Machine-learning estimates, not calculations

Compound; Theory; Separation work [J m⁻²]
SiO₂(110) (I4̄2d)/SiS₂(110) junction; ML-predicted r2SCAN+rVV10; 0.4